crystal, symmetry, system, method, remark, result
DyTaN2Se, P3m1, at 300 K, ML-r2SCAN, -, κL (isotopically pure) 11 W/(m·K)
Al2O3 with an OsSr metal gate, -, -, ML-r2SCAN, a learned potential made the glass; this method failed a lab check, eWF 3.3 eV
amorphous Te21.7Ta8.2Sc5.7O48.3N16.1, -, -, ML-r2SCAN, a learned potential made the glass, estimated Eg (with band tails) 2.2 eV
SnSc2Cs2S6, C2/m, at 300 kelvin, ML-r²SCAN+rVV10, -, κL (isotopically pure) 2.2 W/(m·K)
interface between Cu3Au(111) and BaO(001) (rock salt structure), -, -, ML-r²SCAN+rVV10 with HSE06 band edges, -, n-SBH 1.8 eV
InZr2Mg, I4/mmm, -, ML-r2SCAN, -, free-carrier plasma frequency 3.5 eV
"P-4m2 Si3Ge(112) [diamond structure (110)] on a Pnma Ca3AsN(001) substrate, fit 2", -, -, ML-r²SCAN+rVV10 with HSE06 band edges, -, band offset VBM(Si3Ge) − VBM(Ca3AsN) 0.1 eV
SnMg2O4, Imma, "vanadium incorporated on the Sn sublattice, growth conditions giving the lowest defect formation energy", ML-r²SCAN with HSE06 band edges, further charges may be stable, midgap formation energy 0.3 eV
"In0.4375Ga0.5625As0.9375Sb0.0625/InP, strained to In0.8125Ga0.1875P (110)", -, -, ML-HSE06+SOC, this method failed a lab check, band offset CBM(InP) − CBM(In0.4375Ga0.5625As0.9375Sb0.0625) 0.3 eV
"amorphous titanium-strontium-silicon (29 at.% Ti, 18 at.% Sr and 53 at.% Si)", -, -, ML-r2SCAN, a learned potential made the glass, material density 3.6 g/cm3
AlInSr2S5, Cmc2_1, -, ML-HSE06, -, estimated bandgap 3.0 eV
Ge9H13CuIN9S3, P-1, -, ML-r²SCAN+rVV10, -, compression modulus 20 GPa
AlMg2LiS4, I-42m, (1 0 1)-oriented surface, ML-r²SCAN+rVV10, -, valence band maximum below the vacuum level 6.0 eV
amorphous Al14.7Si13.5Y11.5O48.2N12.1, -, -, an ML model of a learned potential, -, mass density ρm 3.6 g/cm3
Rb6K5Fr5Cl16, R-3m, -, ML-r²SCAN+rVV10, -, hole effective mass mh* 6 m₀
O-terminated diamond(111) contacted by ZrNi, -, -, ML-r2SCAN, -, energy per unit interface area -6.2 J m⁻²